Approximate values from a learned model (not simulated directly)

interface of InAs with AlP, pseudomorphic on GaAs(001); ML-HSE06 + spin-orbit coupling; predicted band gap of InAs: 0.341 eV
GaP0.25Sb0.75/GaAs0.5Sb0.5 on InP(001); ML-HSE06 + spin-orbit coupling; predicted band gap of GaP0.25Sb0.75: 0.82 eV
interface of Si0.875Sn0.125 with Si0.84375Ge0.125Sn0.03125, pseudomorphic on GaAs(110); ML-HSE06 + spin-orbit coupling; predicted band gap of Si0.875Sn0.125: 0.81 eV
interface of Hg0.375Zn0.625S0.3125Se0.6875 with Zn0.875Mg0.125Se, pseudomorphic on In0.375Al0.625As(001); ML-HSE06 + spin-orbit coupling; predicted band gap of Hg0.375Zn0.625S0.3125Se0.6875: 1.26 eV